| crystal | space group | method | worst-axis resistivity scaling figure of merit ρ0 × λ [×10⁻¹⁶ Ω m²] |
|---|---|---|---|
| AgZr₂Si₄ | C2/m | ML-r²SCAN | 34.2 |
| YP₂ | P6/mmm | ML-r²SCAN | 29.9 |
| Zr₂RuMg₃ | R3̄m | ML-r²SCAN | 18.2 |
| Mg3Ba2In | P4/mmm | ML-r²SCAN | 39.7 |
| Sm₂NiZn₉Ge₂ | P4/nmm | ML-r²SCAN | 30.2 |
| Sc₂CoGa₁₀ | I4/mmm | ML-r²SCAN | 44.1 |
| Ag₂Ga₂Zn | P6₃/mmc | ML-r²SCAN | 13.5 |
| YLaLi₄Ga₂ | R3̄m | ML-r²SCAN | 66 |
| ScPt₄Al | I4/mmm | ML-r²SCAN | 23.2 |
| CaAgSi | Imm2 | ML-r²SCAN | 39.3 |
| Y₁₀Ge₃Sb₃ | P6̄2m | ML-r²SCAN | 35.6 |
| Zr₃CoNi₂Bi₆ | R3̄m | ML-r2SCAN+rVV10 | 47.8 |
| Ti₆VGa₅ | P2/m | ML-r²SCAN | 42.5 |
| V₂Mo₃Al | C2/m | ML-r²SCAN | 22.2 |
| Co₃Pt | P6₃/mmc | ML-r²SCAN | 12.5 |
| NiPbAg₂ | R3m | ML-r²SCAN | 13.5 |